* amorphous Ge31As12Se26Te31: ML-r2SCAN+rVV10 (remark: a learned potential made the glass) formation energy 0.0 eV atom⁻¹
* non-crystalline Zn₀.₆₁Y₀.₂₄In₀.₁₅O₁.₂: ML-r2SCAN+rVV10 (remark: a learned potential made the glass) formation energy -2.2 eV atom⁻¹
* non-crystalline Y₀.₇₈Si₀.₂₂O₁.₆₁: ML-r2SCAN+rVV10 (remark: a learned potential made the glass) formation energy -3.7 eV atom⁻¹
* non-crystalline yttrium oxynitride (N/(N+O) = 0.13): ML-r2SCAN+rVV10 (remark: a learned potential made the glass) formation energy -3.5 eV atom⁻¹
* amorphous La77W23 oxide: ML-r2SCAN+rVV10 (remark: a learned potential made the glass) formation energy -3.4 eV atom⁻¹
* a-Fe₀.₆₁Co₀.₂Nb₀.₁₉: ML-r2SCAN (remark: a learned potential made the glass) formation energy 0.1 eV atom⁻¹
* amorphous Fe53Ta18Co14Zr15: ML-r2SCAN (remark: a learned potential made the glass) formation energy 0.1 eV atom⁻¹
* non-crystalline Te₀.₃₇Se₀.₃₃P₀.₃: ML-r2SCAN+rVV10 (remark: a learned potential made the glass) formation energy 0.1 eV atom⁻¹
* non-crystalline silicon zirconium aluminum oxynitride (Zr/(Si+Zr+Al) = 0.16, Al/(Si+Zr+Al) = 0.12, N/(N+O) = 0.13): ML-r2SCAN+rVV10 (remark: a learned potential made the glass) formation energy -2.8 eV atom⁻¹
* non-crystalline La₀.₅₈Sr₀.₄₂O₁.₂₉: ML-r2SCAN+rVV10 (remark: a learned potential made the glass) formation energy -3.3 eV atom⁻¹
* a-Ta₀.₅₆La₀.₂₃Si₀.₂₁: ML-r2SCAN (remark: a learned potential made the glass) formation energy -0.1 eV atom⁻¹
* amorphous Si67Hf24Zn9 oxide: ML-r2SCAN+rVV10 (remark: a learned potential made the glass) formation energy -3.0 eV atom⁻¹
* non-crystalline silicon magnesium oxynitride (Mg/(Si+Mg) = 0.46, N/(N+O) = 0.31): ML-r2SCAN+rVV10 (remark: a learned potential made the glass) formation energy -2.4 eV atom⁻¹
* non-crystalline Si₀.₄₄Al₀.₄₁Sr₀.₁₅O₁.₆₅: ML-r2SCAN+rVV10 (remark: a learned potential made the glass) formation energy -3.1 eV atom⁻¹
* non-crystalline Al₀.₈₁C₀.₁₄O₀.₀₅ (density 2.176 g/cm³): ML-r2SCAN+rVV10 (remark: a learned potential made the glass) formation energy -0.1 eV atom⁻¹
* a-Al<sub>17.4</sub>Hf<sub>15.2</sub>Si<sub>3.6</sub>O<sub>63.8</sub>: ML-r2SCAN+rVV10 (remark: a learned potential made the glass) formation energy -3.4 eV atom⁻¹
* amorphous Sc29Hf27La27Al17 oxynitride with 39% N: ML-r2SCAN+rVV10 (remark: a learned potential made the glass) formation energy -2.8 eV atom⁻¹
* amorphous B34Sn30In22Hf14 oxide: ML-r2SCAN+rVV10 (remark: a learned potential made the glass) formation energy -2.3 eV atom⁻¹
* non-crystalline Ge₀.₄₉Bi₀.₄₇Zr₀.₀₄O₁.₇₆: ML-r2SCAN+rVV10 (remark: a learned potential made the glass) formation energy -1.6 eV atom⁻¹
* non-crystalline Hf₀.₅₁Y₀.₄₉O₁.₇₅: ML-r2SCAN+rVV10 (remark: a learned potential made the glass) formation energy -3.8 eV atom⁻¹
* amorphous Si40Zn35In15Ga10 oxide: ML-r2SCAN+rVV10 (remark: a learned potential made the glass) formation energy -2.3 eV atom⁻¹
* amorphous Hf43Cu30Si20Al7 oxide: ML-r2SCAN+rVV10 (remark: a learned potential made the glass) formation energy -3.0 eV atom⁻¹
* non-crystalline silicon-nitrogen-hydrogen (26 at.% Si, 59 at.% N and 15 at.% H, density 2.495 g/cm³): ML-r2SCAN+rVV10 (remark: a learned potential made the glass) formation energy -0.9 eV atom⁻¹
* non-crystalline W₀.₅₄Ba₀.₃₆La₀.₁O₂.₁₃: ML-r2SCAN+rVV10 (remark: a learned potential made the glass) formation energy -2.8 eV atom⁻¹
* non-crystalline Nb₀.₇₂La₀.₂₈O₂.₂₂: ML-r2SCAN+rVV10 (remark: a learned potential made the glass) formation energy -3.1 eV atom⁻¹
* a-Zr₀.₃₉Al₀.₃₇Si₀.₂₄: ML-r2SCAN (remark: a learned potential made the glass) formation energy -0.5 eV atom⁻¹
* amorphous Fe25Co54B21: ML-r2SCAN (remark: a learned potential made the glass) formation energy 0.0 eV atom⁻¹
* non-crystalline Te₀.₄₁As₀.₃₃Sb₀.₁₄Si₀.₁₂: ML-r2SCAN+rVV10 (remark: a learned potential made the glass) formation energy 0.1 eV atom⁻¹
* non-crystalline Ge₀.₆₉Si₀.₃₁O₂: ML-r2SCAN+rVV10 (remark: a learned potential made the glass) formation energy -2.1 eV atom⁻¹
* non-crystalline Si₀.₇Mg₀.₁₇Al₀.₁₃O₁.₇₆: ML-r2SCAN+rVV10 (remark: a learned potential made the glass) formation energy -3.0 eV atom⁻¹
* non-crystalline Ta₀.₇₂Si₀.₁₅Zr₀.₀₈Hf₀.₀₅O₂.₃₆: ML-r2SCAN+rVV10 (remark: a learned potential made the glass) formation energy -3.1 eV atom⁻¹
* amorphous Ta53Mo38Sn9 oxide: ML-r2SCAN+rVV10 (remark: a learned potential made the glass) formation energy -2.6 eV atom⁻¹